Ti$_2$In$_5$/AlAs(001) metal-semiconductor junction | ML-r2SCAN meta-GGA | interfacial energy 0.8 J/m^2
YTe/CdSe(000$\bar{1}$) metal-semiconductor junction | ML-r2SCAN meta-GGA | interfacial energy -1.2 J/m^2
ScP/H-terminated diamond(100) metal-semiconductor junction | ML-r2SCAN meta-GGA | interfacial energy 1.7 J/m^2
LaZn/InGaP$_2$(001) metal-semiconductor junction | ML-r2SCAN meta-GGA | interfacial energy -2.0 J/m^2
LaC$_2$/In$_2$AsP(110) metal-semiconductor junction | ML-r2SCAN meta-GGA | interfacial energy -0.5 J/m^2
Be$_5$Au/InP(100) metal-semiconductor junction | ML-r2SCAN meta-GGA | interfacial energy 0.8 J/m^2
TiN/Ge(111) metal-semiconductor junction | ML-r2SCAN meta-GGA | interfacial energy 1.8 J/m^2
HfPd3 on 3C-SiC(110) | ML-r2SCAN meta-GGA | interfacial energy 2.3 J/m^2
Mo3Si on β-Ga2O3(-201) | ML-r2SCAN meta-GGA | interfacial energy 0.7 J/m^2
Re$_2$P/Ge(111) metal-semiconductor junction | ML-r2SCAN meta-GGA | interfacial energy 1.4 J/m^2
Ni$_3$Sn$_4$/Ge(110) metal-semiconductor junction | ML-r2SCAN meta-GGA | interfacial energy 0.8 J/m^2
BePd/AlGaSb$_2$(001) metal-semiconductor junction | ML-r2SCAN meta-GGA | interfacial energy 0.5 J/m^2
NbB/3C-SiC(100) metal-semiconductor junction | ML-r2SCAN meta-GGA | interfacial energy 2.5 J/m^2
Re$_3$B/Ge(110) metal-semiconductor junction | ML-r2SCAN meta-GGA | interfacial energy 1.7 J/m^2
NbGe$_2$/β-Ga$_2$O$_3$(010) metal-semiconductor junction | ML-r2SCAN meta-GGA | interfacial energy 1.6 J/m^2
Zr$_2$Co/4H-SiC(0001) metal-semiconductor junction | ML-r2SCAN meta-GGA | interfacial energy 0.9 J/m^2